According to ML-r2SCAN, an isolated Sr impurity in body-centered cubic Au has a heat of solution from its element of -1.41 eV.

At the ML-r2SCAN level, an isolated Al impurity in Mo (space group Im-3m, no. 229) shows a heat of solution from its element of -0.65 eV.